formula	symmetry	method	interband part of Im ε(ω) at a photon energy of 5 eV
BaLa2ZnCo	P4/mmm	ML-r2SCAN	4.12